crystal; method; remark; hole Schottky barrier [eV]
fcc Co(110) deposited on rhombohedral CaPdF₆(123̄2); ML-r2SCAN+rVV10 with HSE06 band edges; this method failed a lab check; 3.46
bcc Ta(110) deposited on cubic CaO(100); ML-r2SCAN+rVV10 with HSE06 band edges; this method failed a lab check; 4.29
fcc Au(111) deposited on monoclinic Te₂O₅(001); ML-r2SCAN+rVV10 with HSE06 band edges; this method failed a lab check; 2.92
hexagonal Ru(0001) deposited on tetragonal HgCdTe₂(001) [zincblende (100)]; ML-r2SCAN+rVV10 with HSE06 band edges; this method failed a lab check; 0.82
fcc Pt(111) deposited on orthorhombic BaGeO₃(001); ML-r2SCAN+rVV10 with HSE06 band edges; this method failed a lab check; 3.48
tetragonal Y₂BiO₂(101) deposited on rock-salt MgO(100); ML-r2SCAN+rVV10 with HSE06 band edges; this method failed a lab check; 3.81
Pm-3n Mo3Ga(110) on P63/mmc InGaO3(10-10); ML-r2SCAN+rVV10 with HSE06 band edges; this method failed a lab check; 3.17
orthorhombic Co₂Si(001) deposited on wurtzite-derived Mg₂PN₃(100); ML-r2SCAN+rVV10 with HSE06 band edges; this method failed a lab check; 2.00